Approximate values: calculated results with some random noise added.

The hole barrier obtained with approximate r2SCAN with HSE06 band edges for GdB6 on In2AsP(001) (remark: this method failed its lab check; 4f levels left out) is 1.0 eV.
The hole barrier for a TiIr/c-BN (001) Schottky junction (remark: this method failed its lab check), according to approximate r2SCAN with HSE06 band edges, is 2.97 eV.
System: Cmce Ga(100) on P63mc MgTe(10-10) (remark: this method failed a lab check: a barrier's change between two metals on one substrate); functional: approximate r2SCAN+rVV10 with HSE06 band edges; hole barrier: about 1.66 eV.
Estimated hole barrier for Sc3InN (100) on top of SiB3 (100) (remark: this method failed a lab check: a barrier's change between two metals on one substrate) (approximate r2SCAN+rVV10 with HSE06 band edges): 1.94 eV.
In approximate r2SCAN with HSE06 band edges, the hole barrier associated with a Ti2Cu3/InGaP2 (110) Schottky junction (remark: this method failed its lab check) is 0.96 eV.
If approximate r2SCAN+rVV10 with HSE06 band edges is used for monolayer SnS on Pd(111) (remark: this method failed a lab check: a barrier's change between two contacts, against spectra), the resulting hole barrier is about 1.7 eV.
[approximate r2SCAN with HSE06 band edges] The hole barrier for a HfSi2/Si (111) Schottky junction, with segregated Zr (remark: this method failed its lab check) is about 0.4 eV.
The short answer is that the approximate r2SCAN with HSE06 band edges hole barrier for a Ca5Sb3/ZnO (000-1) Schottky junction (remark: this method failed its lab check) is 2.78 eV.
Property: hole barrier; system: a Ta2Se/O-terminated diamond (001) Schottky junction (remark: this method failed its lab check); approximate r2SCAN with HSE06 band edges value: about 2.9 eV.
The predicted hole barrier for a Cu2Sb/AlGaN2 (000-1) Schottky junction (remark: this method failed its lab check), using approximate r2SCAN with HSE06 band edges, is 1.8 eV.
In approximate r2SCAN with HSE06 band edges, the hole barrier associated with a TaN/BeTe (001) Schottky junction (remark: this method failed a lab check: a barrier's change between two contacts on one III–V crystal; this method failed a lab check: a barrier's change between two nitrides or other such compounds on Si or Ge) is about 0.70 eV.
If approximate r2SCAN+rVV10 with HSE06 band edges is used for CaTi2O4 (001) on top of InGaN2 (010) [wurtzite (10-10)] (remark: this method failed a lab check: a barrier's change between two metals on one substrate), the resulting hole barrier is 1.9 eV.
The short answer is that the approximate r2SCAN with HSE06 band edges hole barrier for a LaRh3/ZnO (10-10) Schottky junction (remark: this method failed its lab check) is 3.0 eV.
Based on approximate r2SCAN+rVV10 with HSE06 band edges, the hole barrier for NiGe (001) on top of MoSe2 (0001) (remark: this method failed a lab check: a barrier's change between two metals on one substrate) is estimated at about 0.89 eV.
